These calculated values have been blurred a little, so none is exact.

Property: binding energy Eb (> 0 is attractive) for (N_O-Hᵢ)•• formed from N_O• + Hᵢ•; system: the N_O-Hᵢ associate in tetragonal hafnium(IV) silicate (I4₁/amd, No. 141); approximate PBE0 value: about 0.7 eV.
According to approximate r2SCAN, the substitutional impurity energy on the gallium site in the bulk region of Al₀.₅Ga₀.₅As, referenced to the principal interface site for substitutional Sn on the Al or Ga site at the Al₀.₅Ga₀.₅As/GaAs(001) heterointerface (1.56×10¹⁴ cm⁻²) equals 0.0 eV.
Here the binding energy Eb (> 0 is attractive) for neutral defects for the Ga_Si-Fᵢ associate in 4H-carborundum (P6₃mc, No. 186) is given by approximate HSE06 as 2.08 eV.
Density functional theory with approximate HSE06 puts the binding energy Eb (> 0 is attractive) for neutral defects for the Va_Te-Hᵢ associate in zinc-blende ZnTe (remark: v_Te–H_i can rearrange into a lower defect; v_Te can rearrange into a lower defect) at 1.56 eV.
